Surrogate-model predictions

Q: What does ML-HSE06 give for In in place of one Hf atom next to substitutional Mg on the Si sublattice in hafnon, HfSiO4 (remark: shallow levels aren't counted)?
A: The energy of the 0/-1 transition above the valence band top is 1.07 eV.

Task: estimate the ML-estimated HSE06 result for a nearest-neighbor pair of Te on the P site and Re replacing a Ga atom in zinc-blende GaP (remark: shallow levels aren't counted).
Answer: (+2/+1) level measured from the valence band maximum 0.44 eV

Q: What does ML-predicted HSE06 give for the As_O-V_Al complex in α-Al2O3 (remark: shallow levels aren't counted)?
A: The transition level above valence band (-1/-2) is 3.22 eV.

Q: What does ML-predicted HSE06 give for the nearest-neighbour pair of Ag at a site normally held by Ga and Be at a site normally held by Ga in zinc-blende GaAs (remark: shallow levels aren't counted)?
A: The (0/-1) level measured from the valence band maximum is 0.12 eV.

Q: What does surrogate HSE06 give for an extra, interstitial Cu atom next to a N_i interstitial in monoclinic HfO2 (P21/c) (remark: shallow levels aren't counted)?
A: The transition level above valence band (+3/+2) is 1.9 eV.

Task: estimate the estimated HSE06 result for the P_C-Zn_C complex in diamond (remark: shallow levels aren't counted).
Answer: 0/-1 level relative to the VBM 2.31 eV

Task: estimate the ML-HSE06 result for the nearest-neighbour pair of one Be atom in place of a host W atom and the C-on-Se substitution in bulk 2H-WSe2 (remark: shallow levels aren't counted).
Answer: ε(-2/-3) above the valence band maximum 1.29 eV

Q: What does estimated HSE06 give for Fe on Al's site next to Hf on Al's site in zinc-blende AlAs (remark: shallow levels aren't counted)?
A: The ε(+1/0) referenced to the valence band edge is 0.65 eV.

Q: What does surrogate HSE06 give for Mg on the La sublattice adjacent to one Si atom in place of a host Al atom in rhombohedral perovskite LaAlO3 (remark: shallow levels aren't counted)?
A: The transition level above valence band (+1/0) is 0.28 eV.

Q: What does estimated HSE06 give for a Ga atom at an interstitial site beside an O atom occupying a Ga site in β-Ga2O3 (C2/m) (remark: shallow levels aren't counted)?
A: The ε(+2/+1) referenced to the valence band edge is 2.64 eV.

Task: estimate the ML-estimated HSE06 result for Ge on Al's site next to Sn on Al's site in wurtzite AlN (P63mc) (remark: shallow levels aren't counted).
Answer: ε(0/-2) above the valence band maximum 4.92 eV

Q: What does estimated HSE06 give for an extra, interstitial chromium atom beside phosphorus in place of one silicon atom in silicon (remark: shallow levels aren't counted)?
A: The +2/+1 level relative to the VBM is 0.57 eV.

Task: estimate the surrogate HSE06 result for nitrogen substituting for oxygen next to sulfur replacing an oxygen atom in bixbyite In2O3 (remark: shallow levels aren't counted).
Answer: position of the +3/+1 level above the VBM 1.49 eV

Q: What does ML-predicted HSE06 give for the 1NN complex of an extra O atom between lattice sites with Si on the Zr sublattice in HfZrO4 (Pc) (an ordered alloy) (remark: shallow levels aren't counted)?
A: The thermodynamic +1/0 level above the valence band is 1.13 eV.

Task: estimate the ML-predicted HSE06 result for Sc in place of one Ga atom beside substitutional Na on the Ga sublattice in InGaZnO4 (P2/m) (an ordered alloy) (remark: shallow levels aren't counted).
Answer: transition level above valence band (+1/0) 0.16 eV

Q: What does surrogate HSE06 give for the 1NN complex of one O atom in place of a host Si atom with one As atom in place of a host Ge atom in SiGe, ordered as zinc blende (the real alloy is random) (remark: shallow levels aren't counted)?
A: The transition level above valence band (0/-1) is 0.7 eV.

Task: estimate the ML-predicted HSE06 result for substitutional F on the N sublattice paired with interstitial K in wurtzite GaN (remark: shallow levels aren't counted).
Answer: transition level above valence band (+3/+1) 1.99 eV

Task: estimate the ML-predicted HSE06 result for a nearest-neighbor pair of an extra, interstitial fluorine atom and carbon on the tellurium site in zinc-blende ZnTe (remark: shallow levels aren't counted).
Answer: transition level for -1/-2 relative to the VBM 1.13 eV

Q: What does surrogate HSE06 give for Be on the Zr site paired with substitutional Sc on the Zr sublattice in monoclinic ZrO2 (remark: shallow levels aren't counted)?
A: The +1/0 level, VBM-referenced is 0.72 eV.

Q: What does surrogate HSE06 give for a complex of the Al-on-In substitution and the K-on-In substitution at nearest-neighbour separation in CuAu-I ordered InGaAs2 (P-4m2) (an ordered alloy) (remark: shallow levels aren't counted)?
A: The (-1/-2) level measured from the valence band maximum is 0.38 eV.

Task: estimate the ML-HSE06 result for Y occupying one Si site and the Fe interstitial side by side in α-quartz SiO2 (remark: shallow levels aren't counted).
Answer: +1/0 charge-state transition energy above the VBM 2.89 eV

Q: What does surrogate HSE06 give for the nearest-neighbour configuration of the C interstitial and the Sn_In substitutional defect in zinc-blende InP (F-43m) (remark: shallow levels aren't counted)?
A: The ε(+3/+2) above the valence band maximum is 0.12 eV.

Task: estimate the ML-HSE06 result for a Zn_B substitution beside Al on the B site in hexagonal BN (remark: shallow levels aren't counted).
Answer: ε(0/-1) above the valence band maximum 1.88 eV

Task: estimate the surrogate HSE06 result for a Te atom occupying a Ge site beside a Bi atom occupying a Ge site in germanium (remark: shallow levels aren't counted).
Answer: +3/+1 charge-state transition energy above the VBM 0.24 eV

Task: estimate the surrogate HSE06 result for C occupying one O site next to a vacancy left by a missing O atom in quartz-type GeO2 (remark: shallow levels aren't counted).
Answer: -1/-2 ionization level above the VBM 4.71 eV

Q: What does estimated HSE06 give for Be occupying one Cu site and an extra Mn atom between lattice sites on neighbouring sites in cuprite Cu2O (remark: shallow levels aren't counted)?
A: The transition level above valence band (+2/+1) is 0.6 eV.

Q: What does ML-predicted HSE06 give for the F_O substitutional defect immediately neighbouring the Mg_Ti substitutional defect in rutile (TiO2) (remark: shallow levels aren't counted)?
A: The thermodynamic charge transition level (+1/-1) from the valence band is 0.46 eV.

Q: What does ML-hybrid DFT (HSE06) give for the complex formed by interstitial vanadium and S-site O in 2H-WS<sub>2</sub> (remark: shallow levels aren't counted)?
A: The transition level above valence band (+2/+1) is 0.7 eV.

Q: What does ML-estimated HSE06 give for Ca on Si's site next to interstitial Co in 4H-SiC (P63mc) (remark: shallow levels aren't counted)?
A: The E(+1/0) − E_VBM is 0.55 eV.

Task: estimate the ML-predicted HSE06 result for P on Sc's site next to Zr on Sc's site in bixbyite Sc2O3 (remark: shallow levels aren't counted).
Answer: transition level for -1/-3 relative to the VBM 5.09 eV

Task: estimate the ML-estimated HSE06 result for Sr on Mg's site next to interstitial Cu in rock-salt MgO (remark: shallow levels aren't counted).
Answer: ε(+3/+2) − E_V 0.37 eV

Task: estimate the ML-HSE06 result for As on La's site next to O on La's site in hexagonal La2O3 (P-3m1) (remark: shallow levels aren't counted).
Answer: energy of the +3/+1 transition above the valence band top 2.36 eV